Neural-network predictions for known or invented materials (not first-principles results):

ML-r2SCAN+rVV10 with HSE06 band edges run on Cmcm CaSO4(001) on P63/m Si3N4(10-10) finished: valence-band edge of CaSO4 above that of Si3N4 = -2.27 eV
ML-HSE run on hexagonal Ca2MgPdP2 [P-6m2] finished: predicted Eg = 0.20 eV
ML-r2SCAN with HSE06 band edges run on Mg2Cu/AlGaN2(000-1) contact (remark: this method failed a lab check) finished: Schottky barrier Φn = 1.74 eV
ML-r2SCAN+rVV10 with HSE06 band edges run on BaS(100) grown on MnO2(100) finished: valence-band edge of BaS above that of MnO2 = 1.24 eV
ML-r²SCAN run on a-Ga0.52Zr0.36Si0.12 (remark: a learned potential made the glass; the modulus is about 15% above a fully relaxed glass's) finished: Young's modulus = 115 GPa
ML-r²SCAN run on orthorhombic ScNbGa4 [Cmcm] finished: Drude plasma frequency = 3.32 eV
ML-r²SCAN run on tetragonal MgZnGe2P4 [I-4] finished: electronic dielectric permittivity εel (r2SCAN meta-GGA) = 9.5
ML-r²SCAN run on tetragonal Rb2KNp2O7 [I4/mmm] finished: static dielectric constant = 14.7
ML-r²SCAN run on monoclinic Sr2ZnN2 [P21/c] (remark: without LO-TO splitting) finished: ω_max(Γ) = 613 cm^-1
ML-r²SCAN run on orthorhombic BaZr2O5 [Cmcm], (130) slab finished: surface energy per unit area = 0.92 J/m^2
ML-r²SCAN run on Zn7BeTeSe7 [Pm], (101) surface, from the bulk band edges finished: ionization potential (IP) = 5.77 eV
ML-r2SCAN with hybrid band edges run on a-Y2Zr2O7 on a Si3Ge substrate (remark: a learned potential made the glass; this method failed a lab check) finished: conduction-band edge of Y2Zr2O7 above that of Si3Ge = 1.72 eV
ML-r2SCAN+rVV10 run on tetragonal PbTiO3(100) on Li3N(10-10) (remark: this method failed a lab check) finished: separation work = 2.08 J/m^2
ML-r²SCAN run on orthorhombic LaBi2 [Cmce], (001) slab finished: WF = 3.96 eV
ML-r²SCAN run on trigonal iridium disulphide [P-3m1], (0001) slab finished: surface energy per unit area = 0.14 J/m^2
ML-r2SCAN+rVV10 run on monolayer α-In2Se3 (octahedral In down) on CoSi2(110) finished: rigid work of separation = 2.01 J/m^2
ML-r²SCAN run on Bi4Ni3Ru [P4/mmm] finished: modulus of elasticity in shear = 34.5 GPa
ML-r2SCAN with hybrid band edges run on amorphous La0.7Sn0.3O1.65 on 4H-SiC (remark: a learned potential made the glass; this method failed a lab check) finished: conduction-band edge of La0.7Sn0.3O1.65 above that of 4H-SiC = -0.40 eV
ML-r2SCAN+D4 run on orthorhombic K2LiBe2F7 [Pbam] finished: modulus of elasticity in shear = 19.9 GPa
ML-r²SCAN run on PdGe/SiGe(001) contact finished: energy per unit interface area = 0.88 J/m^2
ML-RPBE run on tetragonal NdTh5 [P4/mmm], (104) slab finished: DFT-RPBE adsorption energy E_ads of N = -2.49 eV
ML-r²SCAN run on Hf3Ge2 on InGaP2(001) finished: energy per unit interface area = 0.07 J/m^2
ML-GGA-PBEsol run on Mg6Ag5Ge [P2/m], (001) surface finished: surface energy per unit area = 0.84 J/m^2
ML-HSE run on KNaLaNbO5 [P4/nmm], Mn on Nb's site (remark: further charges may be stable) finished: (1+/0) defect level above the top of the valence band = 0.72 eV